Predictions of a model fitted to DFT (not simulated directly)

When neutral V(Sr) in ZnMg3Sr2Si4 in P4/nmm (Sr-rich) is calculated with ML-r2SCAN, the formation energy is 3.2 eV. We ran ML-r2SCAN with HSE06's shift on amorphous As17Zn15Se68 (remark: a learned potential made the glass; this method failed a lab check) and found that its predicted E_Tauc is 1.5 eV. We ran ML-r2SCAN+rVV10 on cubic SrSe (100)/cubic PbTe (110) (remark: this method failed a lab check) and found that its W_sep is 0.4 J/m2. We ran ML-r2SCAN on a learned potential's paths on Sr migration by the vacancy mechanism in SrCuO2 in Cmcm (charge: 2, path: the easiest) and found that its Em is 1.4 eV. When the interface of PbHfO3 with YLuO3 on SrTiO3(001) is calculated with an ML model of a dielectric-dependent hybrid + spin-orbit coupling (remark: this method failed a lab check), the CBM of YLuO3 relative to PbHfO3 is 3.2 eV. When the As (01-12)/1L h-BN contact is calculated with ML-r2SCAN+rVV10, the Wad (unrelaxed) is 0.3 J/m2. We ran ML-r2SCAN on Sr11Lu12H12C4O39 in R3 and found that its bulk modulus is 101 GPa. We ran ML-r2SCAN on a (110)-oriented Nb2O5 surface in Pmmn (from the bulk band edges) and found that its ionization energy is 6.8 eV.